Properties predicted by machine learning for known or invented materials (not first-principles results)

## Cr2C (P-31m, trigonal), (11-21) slab
ML-DFT (r2SCAN) results
WF: 4.61 eV

## Sr8Pd23AuO32 (I-4m2, tetragonal)
ML-DFT (r2SCAN) results
formation energy from the elements: -1.29 eV/atom

## Cu(111) covered by TaB(010), lattice match 4
ML-r2SCAN+rVV10 results
remark: this method failed a lab check
work of separation W_sep: 4.24 J/m²

## Tl2MgSiS4 (I-42m, tetragonal), neutral vacant Tl site (Va_Tl), Tl-rich
ML-DFT (r2SCAN) results
E_form: 1.35 eV

## HfTe2S6 (C2/m, monoclinic), (100) slab, from the bulk band edges
ML-r2SCAN+rVV10 results
ionisation energy: 5.89 eV

## Ni10Te6As15Pd3 (P-4, tetragonal)
ML-r2SCAN+rVV10 results
remark: without LO-TO splitting
highest optical phonon frequency at Γ: 280 cm-1

## SrCa7Mn8O23 (P-1, triclinic)
ML-r2SCAN+U results
estimated bandgap energy: 0.00 eV

## Sr(OH)2 bilayer
ML-r2SCAN+rVV10 results
remark: this method failed a lab check
ideal work of separation: 0.477 J/m²

## Ti host with Pb solute at T = 800 K
ML-DFT (r2SCAN) results
ΔG_seg (bulk → GB): -0.34 eV

## In0.1875Al0.125Ga0.6875As0.8125P0.1875/Hg0.3125Zn0.625Mg0.0625S heterostructure, pseudomorphic on GaAs(110)
ML-HSE06 + spin-orbit coupling results
remark: this method failed a lab check
band offset CBM(Hg0.3125Zn0.625Mg0.0625S) − CBM(In0.1875Al0.125Ga0.6875As0.8125P0.1875): -0.55 eV

## SrScCuOsO6 (P1)
ML-DFT (r2SCAN) results
mh*: 4.8 m0

## Pd2CuB (Cmcm), (010) surface
ML-DFT (r2SCAN) results
surface energy per unit area: 1.53 J/m²